Estimates, from a fitted model

For each compound: ML-estimated band gap [electron volts]; ML-estimated Debye temperature Θ_D [kelvin]; ML-estimated modulus of rigidity [gigapascals]
BaZnHg3ClSe3, 1.7, 160, 16
ZnSnS0.12O2.88, 3.5, 460, 72
InTa2NO5, 2.8, 440, 100
La2FeS4F, 1.2, 290, 32
Pna21 CCdBiO5, 3.3, 310, 34
CsScAl2Te5, 1.6, 150, 11
V0.05Ta0.95Hg1.14Te3, 0.34, 140, 16
Li2MgSe4Sn, 2.3, 230, 14
LaMg2H7Pt, 1.4, 390, 42
Hf0.06Zr0.94Se2, 1.1, 220, 23
Cs0.4Rb0.6Cl, 8.1, 160, 8
PbSe0.98Te0.02, 0.20, 170, 26
TiCl0.96Br0.04O, 2.0, 300, 25
Sr4Sn2S9, 2.3, 250, 20
CaZn2GaN3, 2.1, 490, 79
Al0.96Ga0.04P, 2.5, 520, 48
P4bm K2Ge3O8, 4.4, 420, 36
Ti0.79Fe0.21O2, 2.3, 630, 78
ordered Rb0.5Li0.5SmSe2, 2.6, 220, 23
SrIn2Se4, 2.4, 200, 18
InN0.7P0.3, 0.66, 340, 47
MgSb2Cl4O10, 4.3, 240, 14
Li2Sn3S4, 1.5, 250, 20
SmGaO2.8S0.2, 4.1, 470, 77
Hf0.54Ti0.46Se2, 0.34, 210, 24
TiCoBi, 0.77, 320, 62
Ni2SbAsSe5, 0.69, 210, 23
Fm-3m Cs2AgIn0.5Sb0.5Br6, 2.2, 140, 9
R-3c Fe0.04As1.96O3, 2.9, 260, 16
Cs2S0.98P0.02O4, 6.9, 200, 11
Nb2Bi4NiS5Se3, 0.54, 180, 22
RbGa3Se5, 2.6, 190, 14